ML-r²SCAN predicts that tetragonal Ru3Fe2Ta2 [I4/mmm, no. 139] has a d ln M/d ln V of 0.98.
ML-r²SCAN predicts that tetragonal Gd2VTa5 [P-4m2, no. 115] has a d ln M/d ln V of 0.55.
ML-r²SCAN gives hexagonal Cu30Co7AcSi35 [P-62m, no. 189] a d ln M/d ln V of 5.10.
ML-r2SCAN+U gives GdSnSbS6 [P-31c] a d ln M/d ln V of 0.04.
ML-r2SCAN+U predicts that orthorhombic Ga2MnAsO8 [Cmmm, no. 65] has a d ln M/d ln V of 0.74.
ML-r²SCAN predicts that triclinic Au7In6Cd4Gd3 [P-1, no. 2] has a d ln M/d ln V of -0.02.
ML-r²SCAN predicts that orthorhombic Pd3CoHf4 [Pmm2, no. 25] has a d ln M/d ln V of 3.44.
ML-r2SCAN+U gives Sr3Ni2O6 [Imma] a d ln M/d ln V of 0.98.
ML-r²SCAN gives tetragonal ScMn2Nb3 [P4/mmm, no. 123] a d ln M/d ln V of 2.06.
ML-r²SCAN predicts that monoclinic Ni8Si2P [C2/m, no. 12] has a d ln M/d ln V of 5.18.
ML-r²SCAN predicts that Nb2MnRh5 [Pbam] has a d ln M/d ln V of 1.04.
ML-r²SCAN gives trigonal Sc2Cu2NiGe4Ir [P3m1, no. 156] a d ln M/d ln V of 2.59.
ML-r2SCAN+U gives hexagonal Re3NiLa5O16 [P63/m, no. 176] a d ln M/d ln V of 0.14.
ML-r2SCAN+rVV10 gives monoclinic Hf4MnSb3PbS5 [P21/m, no. 11] a d ln M/d ln V of 0.55.
ML-r²SCAN gives tetragonal MnTaTi [P4/nmm, no. 129] a d ln M/d ln V of 7.47.
ML-r²SCAN gives tetragonal Nb17Fe4Yb5Si6 [P4/mmm, no. 123] a d ln M/d ln V of 2.31.
ML-r2SCAN+rVV10 predicts that triclinic Mn2TiBaSb4 [P1, no. 1] has a d ln M/d ln V of 0.44.
ML-r²SCAN predicts that tetragonal In8CoCe2 [P4/mmm, no. 123] has a d ln M/d ln V of 2.22.
ML-r²SCAN predicts that tetragonal Ir5FeGa2B2 [P4/mbm, no. 127] has a d ln M/d ln V of 0.34.
ML-r²SCAN predicts that V2Pd9Zn [P4/mmm] has a d ln M/d ln V of 1.97.
ML-r2SCAN+U gives TlMnBr3 [P3m1] a d ln M/d ln V of 0.04.
ML-r²SCAN predicts that double perovskite strontium gadolinium tantalate has a d ln M/d ln V of 0.04.
ML-r²SCAN predicts that cubic NiYBa2O6 [Fm-3m, no. 225] has a d ln M/d ln V of 1.18.
ML-r²SCAN gives cubic AuNi4Fe [F-43m, no. 216] a d ln M/d ln V of 0.43.
ML-r²SCAN predicts that tetragonal Cu3FeCa2Ge4 [P-4m2, no. 115] has a d ln M/d ln V of 0.66.
ML-r²SCAN gives trigonal VY3C2As2 [P3m1, no. 156] a d ln M/d ln V of 3.27.
ML-r2SCAN+U predicts that rhombohedral Cr2GaScO6 [R3, no. 146] has a d ln M/d ln V of 0.20.
ML-r²SCAN predicts that triclinic PbCuC2O6 [P-1, no. 2] has a d ln M/d ln V of 0.05.
ML-r²SCAN gives hexagonal BaEu6H2Si3Nd6O26 [P6mm, no. 183] (remark: 4f moments left out) a d ln M/d ln V of 0.07.
ML-r²SCAN predicts that tetragonal Ga2RhCo [P4/mmm, no. 123] has a d ln M/d ln V of 2.23.
ML-r²SCAN gives hexagonal Mn5Dy12C15 [P-62m, no. 189] (remark: 4f moments left out) a d ln M/d ln V of 2.49.
ML-r²SCAN gives trigonal Fe7Mn14Y5Si23 [P3, no. 143] a d ln M/d ln V of 2.00.